# Estimates from a network trained on simulations for possibly hypothetical materials (not calculations)

When the Sn8Pd3Ca3 (100) surface in Immm, orthorhombic is calculated with ML-r2SCAN meta-GGA, the surface energy γ is 0.6 J/m².
We ran ML-r2SCAN+U on K4W3Mo3O20 in P21 and found that its bulk modulus B is 37 GPa.
When the Ni2ThB2 (110) surface in Fddd, orthorhombic is calculated with ML-r2SCAN meta-GGA, the vacuum work function is 3.8 eV.
When Si2MoO4(PO4)2 in Cmc21 is calculated with ML-DD-r2SCANH with spin-orbit coupling, the predicted E_gap is 6.3 eV.
We ran ML-r2SCAN+rVV10 on amorphous 57Ga2O3-43B2O3 (mol%) (remark: a learned potential made the glass) and found that its energy of formation is -2.2 eV/atom.
We ran ML-r2SCAN with HSE06 band edges on S vacancy in Ca2As2S6 in P21/c (remark: further charges may be stable) and found that its charge-state transition level (+1/0) referenced to the VBM is 0.6 eV.
When the Ir2NiBa (0001) surface in R-3m, rhombohedral is calculated with ML-r2SCAN meta-GGA, the energy of adsorption of OH (r²SCAN meta-GGA) is -1.6 eV.
When Sn4Ba3P in I4/mcm, tetragonal is calculated with ML-r2SCAN+rVV10, the bulk modulus B is 36 GPa.
We ran ML-HSE06 with spin–orbit coupling on a Ga0.3125In0.6875As/In0.6875Al0.3125As0.875Sb0.125 heterostructure grown on Ge(110) (remark: this method failed a lab check) and found that its conduction band offset Ec(In0.6875Al0.3125As0.875Sb0.125) − Ec(In0.6875Ga0.3125As) is 0.2 eV.
When amorphous Bi87Ti13 oxide is calculated with ML-r2SCAN meta-GGA (remark: a learned potential made the glass), the static k value is 27.
We ran ML-r2SCAN meta-GGA on amorphous P27Fe43Zr18B12 (remark: a learned potential made the glass; the modulus is about 15% above a fully relaxed glass's) and found that its Young's modulus E is 148 GPa.
When Be2AlO2N in P-1 is calculated with ML-r2SCAN meta-GGA (remark: without LO-TO splitting), the maximum zone-center phonon frequency (no LO-TO splitting) is 942 1/cm.
We ran ML-r2SCAN+rVV10 on Rb9In5As8 in Ccce and found that its bulk modulus B is 23 GPa.
We ran ML-r2SCAN meta-GGA on the HfO2/largely disordered Nb3Mo interface (remark: a learned potential made the glass) and found that its unrelaxed interfacial separation energy per unit area is 3.1 J/m².
When Sn2Ca3O7 in Cmc21, orthorhombic is calculated with ML-HSE06 hybrid DFT, the predicted E_gap is 4.5 eV.
We ran ML-r2SCAN+rVV10 on amorphous B92H8 (ρ = 3.004 g/cm³) (remark: a learned potential made the glass) and found that its Young's modulus E is 586 GPa.
We ran ML-r2SCAN+rVV10 on W3Zn3Zr2N8 in P4/mmm, tetragonal and found that its E_f is -0.7 eV/atom.
We ran ML-r2SCAN with HSE06 band edges on Mg on Al's site in AlF3 in R-3c (remark: further charges may be stable) and found that its charge-state transition level (0/-1) referenced to the VBM is 3.1 eV.
We ran ML-r2SCAN meta-GGA on the AgCo4Mg3 (110) surface in P4/mmm, tetragonal and found that its surface energy γ is 1.3 J/m².
When Sr3Tm2Ge3O12 in Ia-3d is calculated with ML-r2SCAN meta-GGA, the E_f is -2.9 eV/atom.
When amorphous Zr0.83Si0.17O1.405N0.396 is calculated with ML-r2SCAN+rVV10 (remark: a learned potential made the glass), the Young's modulus E is 137 GPa.
We ran ML-PBE0 on SnCaRa4Si8B4O28 in Fmm2, orthorhombic and found that its predicted E_gap is 6.1 eV.
We ran ML-r2SCAN meta-GGA on LaMgNiZn2 in Cmmm and found that its plasma frequency ωp is 4.4 eV.
We ran ML-r2SCAN meta-GGA on the (10-10) surface of CaPdPb in P-62m and found that its surface energy γ is 0.9 J/m².